Hf5Si3/Si(110)
functional: ML-r²SCAN with HSE06 band edges
remark: this method failed a lab check
electron Schottky barrier: 0.38 eV

LaZn5 on GaP(001)
functional: ML-r²SCAN with HSE06 band edges
remark: this method failed a lab check
electron Schottky barrier: 0.92 eV